Surrogate-model predictions

Q: What does estimated r2SCAN+rVV10 give for Im-3m Na(110) on R-3m KPrTe2(0001) (remark: this method failed a lab check: work of separation)?
A: The ideal work of separation is 0.27 J m-2.

Q: What does estimated r2SCAN+rVV10 give for SrMg (100)/Sr₂Nb₅O₉ (001)?
A: The ideal work of separation is 2.4 J m-2.

Task: estimate the estimated r2SCAN+rVV10 result for TiSe₂ (0001)/GdGaO₃ (110) (remark: this method failed a lab check: work of separation).
Answer: ideal work of separation 0.57 J m-2

Task: estimate the estimated r2SCAN+rVV10 result for a Tl (0001)/orthorhombic perovskite-structured CaTiO₃ (100) stack (remark: this method failed a lab check: a work of adhesion's change between two substrates).
Answer: ideal work of separation 0.47 J m-2

Q: What does estimated r2SCAN+rVV10 give for P-62m Pd2Si(10-10) on I-42d ZnGeAs2(110) (remark: this method failed a lab check: work of separation)?
A: The ideal work of separation is 1.8 J m-2.

Q: What does estimated r2SCAN+rVV10 give for an Y (0001)/litharge-structured PbO (001) stack (remark: this method failed a lab check: a work of adhesion's change between two substrates)?
A: The ideal work of separation is 0.73 J m-2.

Q: What does estimated r2SCAN+rVV10 give for P6/mmm ZrB2(0001) on I4/mmm Sr2ZnN2(110) (remark: this method failed a lab check: work of separation)?
A: The ideal work of separation is 3.31 J m-2.

Q: What does estimated r2SCAN+rVV10 give for LiBr (100)/Cu₂ZnGeSe₄ (101)?
A: The ideal work of separation is 0.21 J m-2.

Task: estimate the estimated r2SCAN+rVV10 result for V₂C (010)/BaBr₂ (101) (remark: this method failed a lab check: work of separation).
Answer: ideal work of separation 1.06 J m-2

Task: estimate the estimated r2SCAN+rVV10 result for Ga₂AsP (001) [zincblende (100)]/NdSF (001).
Answer: ideal work of separation 0.98 J m-2

Task: estimate the estimated r2SCAN+rVV10 result for Fm-3m NdSe(100) on P-4m2 HgCdTe2(001) [zincblende (100)] (remark: this method failed a lab check: work of separation).
Answer: ideal work of separation 0.91 J m-2

Task: estimate the estimated r2SCAN+rVV10 result for YGa₂ (101̄1)/Ti₃AlC₂ (0001).
Answer: ideal work of separation 3.27 J m-2

Q: What does estimated r2SCAN+rVV10 give for Tc (0001)/YScO₃ (110) (remark: this method failed a lab check: work of separation)?
A: The ideal work of separation is 1.6 J m-2.

Q: What does estimated r2SCAN+rVV10 give for C2/m CuAl(001) on Fd-3m Ti2C(100)?
A: The ideal work of separation is 3.01 J m-2.

Task: estimate the estimated r2SCAN+rVV10 result for PtSn₂ (111)/Ta₄AlC₃ (0001).
Answer: ideal work of separation 2.62 J m-2

Q: What does estimated r2SCAN+rVV10 give for Hf₅Si₃ (0001)/ZrTe (101̄1)?
A: The ideal work of separation is 2.46 J m-2.

Q: What does estimated r2SCAN+rVV10 give for CuS₂ (100)/body-centered cubic W (110)?
A: The ideal work of separation is 3.36 J m-2.

Task: estimate the estimated r2SCAN+rVV10 result for SrCaGe (001)/Y₂S₃ (101̄).
Answer: ideal work of separation 0.87 J m-2

Task: estimate the estimated r2SCAN+rVV10 result for Ir₃Si₄ (100)/hexagonal Si₃N₄ (101̄0) (remark: this method failed a lab check: work of separation).
Answer: ideal work of separation 2.76 J m-2

Task: estimate the estimated r2SCAN+rVV10 result for a Cu₃Au (111)/α-MoB-structured MoB (110) stack (remark: this method has passed no lab check, and failed one on pairs that react).
Answer: ideal work of separation 3.04 J m-2

Task: estimate the estimated r2SCAN+rVV10 result for trigonal GeO₂ (101̄0)/NaCl (110).
Answer: ideal work of separation 1.1 J m-2

Task: estimate the estimated r2SCAN+rVV10 result for Hf₂Ge (101)/BaCu₂S₂ (100) (remark: this method failed a lab check: work of separation).
Answer: ideal work of separation 2.82 J m-2

Q: What does estimated r2SCAN+rVV10 give for a Ca (111)/wolframite-structured MgWO₄ (010) stack (remark: this method failed a lab check: a work of adhesion's change between two substrates)?
A: The ideal work of separation is 1.21 J m-2.

Q: What does estimated r2SCAN+rVV10 give for Zr₅Al₃C (101̄0)/hexagonal YSi₂ (101̄0)?
A: The ideal work of separation is 2.9 J m-2.

Q: What does estimated r2SCAN+rVV10 give for La(111) on LaAlO3(10−10) (rhombohedral perovskite structure) (remark: this method failed a lab check: a work of adhesion's change between two substrates)?
A: The ideal work of separation is 1.57 J m-2.

Q: What does estimated r2SCAN+rVV10 give for P-4m2 AlInAs2(112) [zincblende (110)] on Fm-3m CeO2(111)?
A: The ideal work of separation is 0.97 J m-2.

Task: estimate the estimated r2SCAN+rVV10 result for In (001)/CaTi₂O₄ (001).
Answer: ideal work of separation 1.18 J m-2

Q: What does estimated r2SCAN+rVV10 give for a Rh (001)/orthorhombic perovskite-structured CaZrO₃ (001) stack (remark: this method failed a lab check: a work of adhesion's change between two substrates)?
A: The ideal work of separation is 1.69 J m-2.

Task: estimate the estimated r2SCAN+rVV10 result for ZrCoBi (110)/K₃OI (110).
Answer: ideal work of separation 0.37 J m-2

Q: What does estimated r2SCAN+rVV10 give for ScGe (010)/MgCl₂ (0001) (remark: this method failed a lab check: work of separation)?
A: The ideal work of separation is 0.25 J m-2.

Q: What does estimated r2SCAN+rVV10 give for AgI (110)/WSe₂ (0001)?
A: The ideal work of separation is 0.23 J m-2.

Q: What does estimated r2SCAN+rVV10 give for CoPt (100)/Pt (111)?
A: The ideal work of separation is 4.27 J m-2.